Rough figures, taken from calculations and perturbed at random

approximate r2SCAN meta-GGA gives diffusion of interstitial Pd in WSe2 (P63/mmc, hexagonal) (bulk 2H, net charge 0) a migration barrier (within the (0 0 1) plane) of 1.27 eV.

approximate HSE06 hybrid DFT gives the Au_Si-Mn_i associate in c-Si (remark: Au_Si–Mn_i(+2) may not be converged; at or just beyond a band edge in HSE06) a transition level above valence band (+2/+1) of 0.4 eV.

approximate HSE06 hybrid DFT gives diffusion of interstitial Na in ordered Si0.5Ge0.5 (F-43m, cubic) (ordered zinc-blende, singly positive) a migration barrier (in all three dimensions) of 1 eV.

approximate HSE06 hybrid DFT gives the N_O-Ti_Hf associate in m-HfO2 (remark: the host may rearrange around N_O–Ti_Hf(+5)) a transition level above valence band (+5/+3) of 1.03 eV.

approximate HSE06 hybrid DFT predicts that the Si_C-N_i associate in 4H-SiC (remark: Si_C–N_i(+3) can rearrange into a lower defect; Si_C–N_i can rearrange into a lower defect; N_i can rearrange into a lower defect) has a binding energy (positive if they attract) (Si_C(+1) + N_i(+2) → Si_C–N_i(+3)) of 2.34 eV.

approximate HSE06 hybrid DFT predicts that the Ti_Hf-V_Si associate in HfSiO4 (I41/amd, tetragonal) (remark: Ti_Hf–v_Si can rearrange into a lower defect; v_Si can rearrange into a lower defect) has a binding energy (positive if they attract) (Ti_Hf(0) + v_Si(-3) → Ti_Hf–v_Si(-3)) of 1.08 eV.

approximate HSE06 hybrid DFT gives the B_Al-Zr_Al associate in wurtzite AlN a binding energy (positive if they attract) (B_Al(+1) + Zr_Al(+1) → B_Al–Zr_Al(+2)) of -0.31 eV.

approximate HSE06 hybrid DFT predicts that the La_Zr-Sc_Hf associate in ordered Hf0.5Zr0.5O2 (Pc, monoclinic) (ordered alloy phase) (remark: the host may rearrange around La_Zr–Sc_Hf(+2); the host may rearrange around La_Zr–Sc_Hf(+1)) has a transition level above valence band (+2/+1) of 0.66 eV.

approximate HSE06 hybrid DFT predicts that the H_i-H_i associate in wurtzite ZnO has a binding energy (positive if they attract) (H_i(+1) + H_i(+1) + 2 e⁻ → H_i–H_i(0)) of -0.33 eV.

approximate HSE06 hybrid DFT predicts that Ga_P in zincblende InP (remark: Ga_P(+1) can rearrange into a lower defect) has a transition level above valence band (+1/0) of 0.06 eV.

approximate HSE06 hybrid DFT predicts that the Al_B-C_N associate in hexagonal BN has a binding energy (positive if they attract) (Al_B(0) + C_N(+1) → Al_B–C_N(+1)) of 0.85 eV.

approximate HSE06 hybrid DFT predicts that the Mg_Cu-Zn_Cu associate in Cu2O (Pn-3m, cubic) (remark: the host may rearrange around Mg_Cu–Zn_Cu(+1)) has a transition level above valence band (+2/+1) of 0.55 eV.

approximate r2SCAN meta-GGA predicts that diffusion of interstitial Ti in ordered In0.5Ga0.5As (P-4m2, tetragonal) (ordered zinc-blende, doubly positive, unpaired electrons: 2) has a migration barrier (within the (0 0 1) plane) of 0.58 eV.

approximate HSE06 hybrid DFT predicts that the Cu_Ga-Zn_Ga associate in zincblende GaAs has a transition level above valence band (-2/-3) of 1.48 eV.

approximate r2SCAN meta-GGA gives diffusion of interstitial B in CaF2 (Fm-3m, cubic) (fluorite-type, singly negative, unpaired electrons: 2) a migration barrier (in all three dimensions) of 1.36 eV.

approximate HSE06 hybrid DFT gives the Cd_Ga-Ga_i associate in wurtzite GaN a binding energy (positive if they attract) (Cd_Ga(-1) + Ga_i(+3) → Cd_Ga–Ga_i(+2)) of 2.66 eV.

approximate HSE06 hybrid DFT predicts that the F_O-V_La associate in hexagonal La2O3 (P-3m1, trigonal) (remark: F_O–v_La can rearrange into a lower defect) has a transition level above valence band (-2/-3) of 5.08 eV.

approximate HSE06 hybrid DFT gives the C_As-Te_As associate in zincblende AlAs a binding energy (positive if they attract) (C_As(-1) + Te_As(+1) → C_As–Te_As(0)) of 0.44 eV.

approximate HSE06 hybrid DFT predicts that Ga on Si's site next to Ge on Si's site in alpha-quartz SiO2 (P3221) has a binding energy (positive if they attract) (Ga_Si(-1) + Ge_Si(0) → Ga_Si–Ge_Si(-1)) of 0.48 eV.

approximate HSE06 hybrid DFT predicts that the P_Ge-Si_Ge associate in alpha-quartz GeO2 has a binding energy (positive if they attract) (between neutral defects) of 0.13 eV.